ML estimates for materials that may not exist:

Formula & Symmetry & Theory & Total IR intensity [km/mol] \\
\hline
Rb(Sn2)F & C2221 & ML-r2SCAN and HSE06 & 921 \\